# ML estimates for materials that may not exist (not simulated directly)

Within ML-r²SCAN, ScTi2As3 in Immm, #71 is found to have a plasmonic quality factor −ε1/ε2 at 633 nm of 0.00. ZrCr2Fe2Ge4 in P-3m1 was studied in ML-r²SCAN, where its plasmonic quality factor −ε1/ε2 at 633 nm equals 0.00. Sr2TlSiAgGe in Imm2, #44 was studied in ML-r²SCAN, where its plasmonic quality factor −ε1/ε2 at 633 nm equals 0.01. LiCuSN in P4/nmm, #129 was studied in ML-r²SCAN, where its plasmonic quality factor −ε1/ε2 at 633 nm equals 0.49.